Properties predicted by machine learning for real and hypothetical materials:

Task: estimate the ML-r²SCAN result for Y4PdGe8 (Pmm2).
Answer: ρ_0λ product 21 ×10⁻¹⁶ Ω m²

Task: estimate the ML-r²SCAN result for Ti2Cu3Hf (P-3m1).
Answer: A^U 1.1

Task: estimate the ML-r²SCAN result for hexagonal Sc-Nb-Ga-Pd compound Sc32NbGa7Pd4 (P63/mmc).
Answer: net spin moment 0.04 μ_B/atom

Q: What does ML-r2SCAN+rVV10 with HSE06 band edges give for a film of P63/mmc Ru(10-10) on Fm-3m CaO(100) (remark: this method failed a lab check)?
A: The Schottky barrier height for holes is 3.1 eV.